Machine-learning estimates for materials that may not exist (not calculations)

K2DyCdHCl6 in C2, No. 5 by ML-r2SCAN+rVV10 -> mh* along c 4.7 m₀